Mg2Pd5Bi (space group Pbam) / ML-r2SCAN / electron-phonon resistivity at 300 K: 22.9 uOhm cm
Sr11In8NiPdAu (space group Cmmm) / ML-PBEsol+SOC / electron-phonon resistivity at 300 K: 50 uOhm cm